# ML estimates (not calculations)

| crystal | symmetry | case | functional | remark | result |
|---|---|---|---|---|---|
| amorphous Sb77Ti23 oxynitride with 27% N | - | - | ML-r2SCAN meta-GGA | a learned potential made the glass | predicted band gap including tail states 1.97 eV |
| trigonal cadmium monosulfide (CdS) | P3221 | point defect S_i, at the defect's most favorable μ limit | ML-r²SCAN+rVV10 with HSE06 band edges | further charges may be stable | defect formation enthalpy with the Fermi energy at midgap 1.18 eV |
| cubic Al24 In7 Lu1 P32 | P-43m | point defect Va_Al | ML-HSE06 hybrid DFT | further charges may be stable | (0/1-) acceptor level above the valence band 1.08 eV |
| KFeO2(IO3)2·H2O | P212121 | - | ML-r2SCAN meta-GGA | - | m_e* 12.1 m_e |
| tetragonal Ga1 Ge3 Ru4 | P4/mmm | - | ML-HSE06 hybrid DFT | - | predicted band gap E_g 0.00 eV |
| monoclinic O4 S1 Si1 | P21 | point defect Cl_O | ML-r²SCAN with HSE06 band edges | further charges may be stable | (1+/0) donor level above the valence band 2.29 eV |
| Ce3FeAlS7 | P63 | - | ML-r2SCAN meta-GGA | - | static dielectric constant 19.2 |
| trigonal As2 Cu1 Gd1 Mg1 | P3m1 | point defect Cu_As | ML-r²SCAN+rVV10 with HSE06 band edges | further charges may be stable | (0/1-) acceptor level above the valence band 0.34 eV |
| tetragonal Co1 Ge2 Ni3 Ta4 | I4/mmm | - | ML-r2SCAN meta-GGA | - | heat of formation -0.30 eV/atom |
| orthorhombic C4 U1 Zr3 | Imma | - | ML-r2SCAN meta-GGA | - | heat of formation -0.81 eV/atom |
| monoclinic F8 Mn4 Ni3 O8 Sr1 | P2/c | - | ML-r²SCAN+U | - | m_h* 8.6 m_e |
| tetragonal Ag5 F4 Ti1 | P4/mmm | - | ML-r2SCAN meta-GGA | - | heat of formation -1.57 eV/atom |